compound & space group & theory & remark & result \\
\hline
La5Ca2 & No. 115 & ML-r2SCAN & - & estimated bandgap energy 0.00 eV \\
SrCa3Zr4O12 & I4/mmm & ML-r2SCAN & - & B0 162 GPa \\
C11H15N3O6S & No. 4 & ML-r2SCAN+rVV10 & - & electron band mass 8.2 m₀ \\
Li24Er7LuBr48 & P-1 & ML-r2SCAN+rVV10 & - & formation energy from the elements -1.90 eV per atom \\
HfTiAl6V2Ga6 & P4/mmm & ML-r2SCAN & - & shear modulus 81 GPa \\
Ba2ZnPt3Pd4 & No. 115 & ML-r2SCAN & - & B0 108 GPa \\
Y8ZnNi3F32 & No. 12 & ML-r2SCAN+U & - & electron band mass 24.3 m₀ \\
KPtF4 & No. 148 & ML-r2SCAN & - & estimated bandgap energy 1.49 eV \\
amorphous antimony-tellurium-selenium-sulfur (18 at.% Sb, 29 at.% Te, 31 at.% Se and 22 at.% S) & - & ML-r2SCAN with HSE06's shift & a learned potential made the glass; this method failed a lab check & estimated optical band gap (Tauc) 0.87 eV \\
Pnma NiGe(001) on R-3 ZnGeO3(0001) & - & ML-r2SCAN+rVV10 & this method failed a lab check & ideal work of separation 1.07 J/m^2 \\
RbTmS2(0001) with a Rh2P(111) overlayer & - & ML-r2SCAN+rVV10 & this method failed a lab check & ideal work of separation 0.40 J/m^2 \\
BeTeB2P4 & P1 & ML-r2SCAN & - & shear modulus 94 GPa \\